Surrogate-model predictions

P21/c Pd7Se2(001) on P43212 SiO2(001)
functional: ML-predicted r2SCAN+rVV10
remark: this method failed a lab check: work of separation
interfacial work of separation: 1.77 J m⁻²

CuPd(110) on MoO2(100) (tugarinovite structure)
functional: ML-predicted r2SCAN+rVV10
remark: this method has passed no lab check, and failed one on pairs that react
interfacial work of separation: 1.63 J m⁻²